Surrogate-model predictions

1. Cu2SnTe3(010)/monoclinic Ga2O3(100): ML-estimated r2SCAN+rVV10 (remark: this method failed a lab check: work of separation) work of separation 0.31 J/m²
2. RuO2(110)/NiSi(001): ML-estimated r2SCAN+rVV10 work of separation 2.76 J/m²
3. SrF2(111)/B(01-12): ML-estimated r2SCAN+rVV10 work of separation 1.24 J/m²
4. ZrMo2(110)/Pd7Se2(001): ML-estimated r2SCAN+rVV10 work of separation 4.5 J/m²
5. P4/mbm V3B2(110) on R-3m RbTbS2(10-14): ML-estimated r2SCAN+rVV10 (remark: this method failed a lab check: work of separation) work of separation 2.08 J/m²
6. P63/mmc Be(10-11) on I-42d CuInSe2(110): ML-estimated r2SCAN+rVV10 (remark: this method failed a lab check: work of separation) work of separation 1.26 J/m²
7. Pnma YAlO3(100) on Ia-3 Y2O3(110): ML-estimated r2SCAN+rVV10 work of separation 1.95 J/m²
8. P6/mmm YSi2(10-11) on P63/mmc MnTe(0001): ML-estimated r2SCAN+rVV10 (remark: this method failed a lab check: work of separation) work of separation 0.63 J/m²